Machine-learning estimates, not calculations

{"compound": "Pnma SrGd2O4(100) on R-3m BaSiF6(11-20)", "method": "estimated r²SCAN+rVV10", "interface separation energy [J m-2]": 0.36}
{"compound": "Fm-3m Pd(111) on Fm-3m Al(100)", "method": "estimated r²SCAN+rVV10", "interface separation energy [J m-2]": 4.72}